# Estimates from a network trained on simulations for real and hypothetical materials

[ML-DFT-r2SCAN] NaMo3O8 (Amm2, No. 38): longitudinal speed of sound = 7.38 km s⁻¹
[ML-DFT-r2SCAN] Ru6In2Zn (C2/m, No. 12): solar energy absorption of an opaque layer = 35.4 %